Estimated by a model fitted to DFT

According to ML-estimated r²SCAN+rVV10, an orthorhombic Ca3SiO(100)/distorted antiperovskite Ca3AsN(100) stack has a work of separation of 2.07 J/m².

According to ML-estimated r²SCAN+rVV10, P63/mmc Ru(10-10) on Fm-3m Co2MnSn(100) has a work of separation of 5.01 J/m².

At the ML-estimated r²SCAN+rVV10 level, Pm-3m LaPd3(100) on P21/c MoO2(010) shows a work of separation of 2 J/m².

According to ML-estimated r²SCAN+rVV10, a rhombohedral KSmS2(10-14)/hexagonal YCuO2(11-22) stack has a work of separation of 0.99 J/m².

According to ML-estimated r²SCAN+rVV10, a cubic ZrIr3(100)/cubic TiRu(100) stack has a work of separation of 6.16 J/m².

At the ML-estimated r²SCAN+rVV10 level, Pb(001) on Mo-ended MoB2(0001) (rhombohedral MoB2 structure) (remark: this method has passed no lab check, and failed one on pairs that react) shows a work of separation of 2.36 J/m².

At the ML-estimated r²SCAN+rVV10 level, an orthorhombic FeAl6(001)/bct In(110) stack shows a work of separation of 1.65 J/m².

According to ML-estimated r²SCAN+rVV10, an orthorhombic Ir3Si4(100)/3C-Ag(110) stack has a work of separation of 2.05 J/m².

At the ML-estimated r²SCAN+rVV10 level, a cubic ZrN(100)/cubic Rb2TeCl6(100) stack (remark: this method failed a lab check: work of separation) shows a work of separation of 0.43 J/m².

At the ML-estimated r²SCAN+rVV10 level, a rhombohedral GeTe(11-20)/pyrochlore Gd2Sn2O7(110) stack shows a work of separation of 0.54 J/m².

At the ML-estimated r²SCAN+rVV10 level, an orthorhombic SrN6(011)/rhombohedral RbTbS2(10-14) stack shows a work of separation of 0.32 J/m².

At the ML-estimated r²SCAN+rVV10 level, a tetragonal TaMoN(001)/body-centered cubic Na(100) stack shows a work of separation of 0.72 J/m².